# Approximate values from a learned model for real and hypothetical materials (not first-principles results)

We ran ML-r2SCAN meta-GGA on NaLaMgTeO6 (space group P21, monoclinic) and found that its static dielectric constant is 14.2. We ran ML-r2SCAN meta-GGA on Ca3MgAs4PdRh3O24 (space group P1) (remark: without LO-TO splitting) and found that its highest zone-center phonon is 824 cm⁻¹. We ran ML-r2SCAN meta-GGA on FeCoPd4(113) (space group C2/m, monoclinic) and found that its work function is 4.81 eV. When Ti7GeO16 (space group Fddd, orthorhombic) (at T = 300 K) is calculated with ML-r2SCAN meta-GGA, the isotopically pure lattice thermal conductivity is 4.1 W/(m K). We ran ML-r²SCAN+rVV10 with HSE06 band edges on the monoclinic SrBi2O4(100)/rhombohedral lithium cobalt oxide (0001) interface and found that its valence offset (film less substrate) is -0.43 eV. We ran ML-r2SCAN meta-GGA on amorphous SiO2/HfO2 with an oxide layer of 50% Al and 50% Sm (remark: a learned potential made the glass; this method failed a lab check; the HfO2 is largely crystalline) and found that its threshold shift is -0.253 V. When BaV2SiO8 (space group C2/m, monoclinic) is calculated with ML-r2SCAN meta-GGA, the hole mass is 2.22 m_e. When SrSe2 (space group I41/a) is calculated with ML-HSE06 hybrid DFT, the predicted band gap is 1.61 eV.